Estimated by a model fitted to DFT

compound & symmetry & case & functional & remark & result \\
\hline
GaAs & F-43m & Ta migration by the interstitial mechanism, zinc-blende, charge +3 & ML-estimated r²SCAN & - & migration barrier 1.71 eV \\
3C-SiC & F-43m & Be on Si's site next to Cl on C's site & estimated HSE06 & - & binding energy (positive if they attract) (Be_Si(-2) + Cl_C(+3) → Be_Si–Cl_C(+1)) 4.41 eV \\
α-quartz silica & - & copper–phosphorus defect pair (Cu_i–P_O) & ML-predicted HSE06 & - & binding energy (positive if they attract) (P_O(+1) + Cu_i(+2) → P_O–Cu_i(+3)) -0.97 eV \\
GaSb & F-43m & Hf migration by the interstitial mechanism, zinc-blende, charge +2 & ML-HSE06 & - & migration barrier 1.58 eV \\
monoclinic hafnium oxide & P21/c, No. 14 & niobium–niobium defect pair (Nb_Hf–Nb_Hf) & ML-predicted HSE06 & shallow levels aren't counted & transition level above valence band (+2/+1) 3.51 eV \\
GaN (gallium nitride) & - & carbon–hafnium defect pair (C_i–Hf_Ga) & surrogate HSE06 & shallow levels aren't counted & transition level above valence band (0/-1) 3.19 eV \\
monoclinic zirconia & - & cobalt–niobium defect pair (Co_i–Nb_Zr) & surrogate HSE06 & shallow levels aren't counted & transition level above valence band (+3/+2) 2.41 eV \\
Si (silicon) & - & nickel–gold defect pair (Ni_i–Au_Si) & ML-HSE06 & - & binding energy (positive if they attract) (between neutral defects) 0.64 eV \\
AlN (aluminum nitride) & - & titanium–tin defect pair (Ti_Al–Sn_Al) & surrogate HSE06 & - & binding energy (positive if they attract) (Sn_Al(-1) + Ti_Al(-1) → Sn_Al–Ti_Al(-2)) 0.23 eV \\
Al2O3 (alumina) & R-3c, No. 167 & gold interstitial migration, corundum, 2+ charge state & ML-estimated r²SCAN & - & migration barrier 1.93 eV \\